Surrogate-model predictions

## P-3m1 PtSe2(0001) on R-3c IrF3(0001)
ML-r²SCAN+rVV10 results
remark: this method failed a lab check: work of separation
work of separation: 0.88 J/m²

## I4/mmm TiGa3(112) on Cmcm Gd3NbO7(010)
ML-r²SCAN+rVV10 results
remark: this method failed a lab check: work of separation
work of separation: 1.11 J/m²

## P4mm BaTiO3(100) with a Pm-3m NdCd(111) overlayer
ML-r²SCAN+rVV10 results
remark: this method failed a lab check: work of separation
work of separation: 2.48 J/m²

## Pbam PbZrO3(001) with a Cmc2_1 Sr2Nb2O7(010) overlayer
ML-r²SCAN+rVV10 results
work of separation: 1.12 J/m²